Q: What does ML-r2SCAN give for the Pt host with Te solute at T = 550 K?
A: The free energy of segregation to grain boundaries is -0.77 eV.

Q: What does ML-r2SCAN give for the Ag host with Mn solute at T = 900 K?
A: The free energy of segregation to grain boundaries is -0.01 eV.

Task: estimate the ML-r2SCAN result for the Ru host with Au solute at T = 700 K.
Answer: free energy of segregation to grain boundaries -0.69 eV

Task: estimate the ML-r2SCAN result for the Cu host with Fe solute at T = 850 K.
Answer: free energy of segregation to grain boundaries -0.15 eV

Task: estimate the ML-r2SCAN result for the Mo host with O solute at T = 600 K.
Answer: free energy of segregation to grain boundaries -2.68 eV

Q: What does ML-r2SCAN give for Sn in W at 700 K?
A: The free energy of segregation to grain boundaries is -1.54 eV.

Task: estimate the ML-r2SCAN result for the Al host with In solute at T = 500 K.
Answer: free energy of segregation to grain boundaries -0.51 eV

Q: What does ML-r2SCAN give for the Pt impurity in HCP Co at T = 600 K?
A: The free energy of segregation to grain boundaries is -0.24 eV.

Q: What does ML-r2SCAN give for the Co host with In solute at T = 900 K?
A: The free energy of segregation to grain boundaries is -0.67 eV.

Task: estimate the ML-r2SCAN result for Ca in Al at 500 K.
Answer: free energy of segregation to grain boundaries -1.11 eV

Task: estimate the ML-r2SCAN result for the Sr impurity in HCP Co at T = 750 K.
Answer: free energy of segregation to grain boundaries -1.85 eV

Q: What does ML-r2SCAN give for the Mo host with Sr solute at T = 900 K?
A: The free energy of segregation to grain boundaries is -2.20 eV.

Q: What does ML-r2SCAN give for the Cu host with N solute at T = 400 K?
A: The free energy of segregation to grain boundaries is -0.68 eV.

Q: What does ML-r2SCAN give for the Ta host with Au solute at T = 700 K?
A: The free energy of segregation to grain boundaries is -0.53 eV.

Q: What does ML-r2SCAN give for the Ni host with Tl solute at T = 450 K?
A: The free energy of segregation to grain boundaries is -0.99 eV.

Q: What does ML-r2SCAN give for the Pd host with Sb solute at T = 850 K?
A: The free energy of segregation to grain boundaries is -0.34 eV.

Q: What does ML-r2SCAN give for F in Ag at 600 K?
A: The free energy of segregation to grain boundaries is -0.61 eV.

Task: estimate the ML-r2SCAN result for the Ag host with Pb solute at T = 850 K.
Answer: free energy of segregation to grain boundaries -0.28 eV

Q: What does ML-r2SCAN give for O in Cu at 750 K?
A: The free energy of segregation to grain boundaries is -0.81 eV.

Task: estimate the ML-r2SCAN result for the Mo host with Ir solute at T = 400 K.
Answer: free energy of segregation to grain boundaries -1.31 eV

Q: What does ML-r2SCAN give for the Ru host with I solute at T = 500 K?
A: The free energy of segregation to grain boundaries is -1.46 eV.

Task: estimate the ML-r2SCAN result for Bi in Ni at 650 K.
Answer: free energy of segregation to grain boundaries -1.15 eV

Q: What does ML-r2SCAN give for S in Ru at 700 K?
A: The free energy of segregation to grain boundaries is -1.65 eV.

Task: estimate the ML-r2SCAN result for the Pt host with Hg solute at T = 400 K.
Answer: free energy of segregation to grain boundaries -0.38 eV

Q: What does ML-r2SCAN give for the Cu host with Ca solute at T = 700 K?
A: The free energy of segregation to grain boundaries is -1.35 eV.

Q: What does ML-r2SCAN give for the Pt host with C solute at T = 800 K?
A: The free energy of segregation to grain boundaries is -0.32 eV.

Q: What does ML-r2SCAN give for the Co host with K solute at T = 900 K?
A: The free energy of segregation to grain boundaries is -1.84 eV.

Q: What does ML-r2SCAN give for Zr in Au at 550 K?
A: The free energy of segregation to grain boundaries is -0.21 eV.

Task: estimate the ML-r2SCAN result for the Ta host with Re solute at T = 850 K.
Answer: free energy of segregation to grain boundaries -0.13 eV

Task: estimate the ML-r2SCAN result for the Cu host with In solute at T = 900 K.
Answer: free energy of segregation to grain boundaries -0.54 eV

Q: What does ML-r2SCAN give for the Ta host with N solute at T = 500 K?
A: The free energy of segregation to grain boundaries is -1.33 eV.

Task: estimate the ML-r2SCAN result for the Mo host with Co solute at T = 550 K.
Answer: free energy of segregation to grain boundaries -1.06 eV